Estimates, from a fitted model

# ML-estimated work function φ [eV]; ML-estimated compression modulus [GPa]
zinc antimonide Zn2Sb7 | 4.72 43.5
rhenium molybdenum carbide Re0.3Mo0.7C | 4.85 376
scandium oxide ScO2 | 4.81 197
iron carbide FeC | 4.69 225
K2SiTe3 | 4.37 14.3
barium iron cobalt arsenide BaFe1.87Co0.13As2 | 3.20 69
OH6NSnBr3 | 4.78 13.8
CrSbS4 | 4.79 37.0
TlBi0.92Sb0.08Se2 | 4.87 39.6
Ta0.95Nb0.05C0.91 | 4.09 343
zirconium titanium boride Zr0.51Ti0.49B2 | 4.30 241
CaSiSeCl (#129) | 4.50 34.9
Ga0.0175Pb0.3325Sn0.35In0.3Te | 4.74 34.4
Sb0.94As0.06 | 4.61 40.6
Mg0.95In0.05 intermetallic | 3.64 36.6
Al1.98Ge0.02O3 | 4.88 247
CLi6NSnBr3 | 4.04 25.3
B2Ge3 | 4.61 110
Mg0.05Al0.95 | 4.13 72
Ho0.5Tb0.5 | 3.06 40.5
zinc iron oxide Zn13Fe4O17 | 4.49 140
Cu6Se | 4.73 110
zinc tin nitride Zn0.3Sn1.7N2 | 4.72 119
C6H18INSb2 | 4.70 9.7
potassium magnesium bromide K6MgBr8 | 3.81 16.0
indium selenide InSe6 | 4.96 17.2
Gd2MnSe4 | 4.36 61
YB5.3Si0.6 | 4.72 166
lanthanum calcium boride La0.18Ca0.82B6 | 2.68 165
MnSbS3 | 5.04 35.9
zirconium germanide ZrGe3 | 4.51 109
lead yttrium copper selenide PbYCuSe3 | 4.60 46.4